Surrogate-model predictions

Crystal  Space group  Case  Method  Migration barrier [eV]
diamond-cubic C  -  interstitial antimony (Sb_{i}) diffusion, q = +3  ML-HSE06  5.69
anatase O2Ti  -  interstitial manganese (Mn_{i}) diffusion, q = +4  ML-estimated r2SCAN  1.19
zinc-blende CdTe  -  interstitial nitrogen (N_{i}) diffusion, q = -1  ML-r2SCAN  0.92
tetragonal O2Zr  -  oxygen-vacancy-assisted migration of oxygen-site tellurium, q = +2  estimated HSE06  2.49
CaF2  Fm-3m  Ba migration by the vacancy mechanism, fluorite-type, on Ca's site, paired with a vacancy of Ca, charge -2  surrogate HSE06  2.57
SiC  F-43m  Ca migration by the interstitial mechanism, 3C, charge +2  ML-r2SCAN  2.26
zinc-blende TeZn  -  interstitial iodine (I_{i}) diffusion, q = +1  estimated HSE06  0.82
TiC  Fm-3m  F migration by the interstitial mechanism, rock-salt  estimated r2SCAN  2.74
ZnO  P63mc  Sr migration by the interstitial mechanism, wurtzite, charge +2  surrogate HSE06  0.72
AlAs  F-43m  Cl migration by the vacancy mechanism, zinc-blende, on As's site, paired with a vacancy of As, charge -1  estimated HSE06  2.77
GaN  P63mc  Ge migration by the interstitial mechanism, wurtzite, charge 0  surrogate HSE06  1.08
θ-Al2O3  -  aluminum-vacancy-assisted migration of aluminum-site strontium, q = -4  ML-predicted r2SCAN  2.98
YF3  Pnma  Au migration by the interstitial mechanism, orthorhombic, charge +1  surrogate r2SCAN  1.28
garnet Al5O12Y3  -  interstitial carbon (C_{i}) diffusion, q = -2  ML-HSE06  1.44
rutile GeO2  -  interstitial nitrogen (N_{i}) diffusion, q = +3  ML-predicted HSE06  1.21
α-quartz O2Si  -  interstitial bromine (Br_{i}) diffusion, q = -1  ML-predicted r2SCAN  0.21
tetragonal OSn  -  interstitial arsenic (As_{i}) diffusion, q = -1  ML-r2SCAN  0.95
MgO  Fm-3m  Se migration by the vacancy mechanism, rock-salt, on O's site, paired with a vacancy of O, charge 0  surrogate r2SCAN  4.8
ZrSiO4  I41/amd  Hf migration by the interstitial mechanism, zircon-type, charge +4  ML-predicted r2SCAN  1.04
zinc-blende GaP  -  phosphorus-vacancy-assisted migration of phosphorus-site nitrogen, q = -1  surrogate r2SCAN  2.67
fluorite-type NiSi2  -  interstitial hydrogen (H_{i}) diffusion  ML-estimated r2SCAN  0.41
TiSi2  Fddd  Re migration by the vacancy mechanism, C54, on Si's site, paired with a vacancy of Si  ML-predicted r2SCAN  1.93
zinc-blende AsB  -  interstitial silicon (Si_{i}) diffusion, q = -2  ML-r2SCAN  1.47
bixbyite O3Sc2  -  interstitial selenium (Se_{i}) diffusion, q = -2  estimated HSE06  1.78
polar orthorhombic HfO2  -  interstitial cadmium (Cd_{i}) diffusion, q = 0  estimated r2SCAN  1.46
zinc-blende AsGa  -  interstitial vanadium diffusion, q = 0  ML-HSE06  1.17
diamond-cubic Si  -  interstitial bromine (Br_{i}) diffusion, q = -1  surrogate r2SCAN  1.02
rock-salt NTi  -  nitrogen-vacancy-assisted migration of nitrogen-site manganese  ML-r2SCAN  3.66
bulk 2H-S2W  -  interstitial chromium (Cr_{i}) diffusion, q = +2  estimated r2SCAN  0.9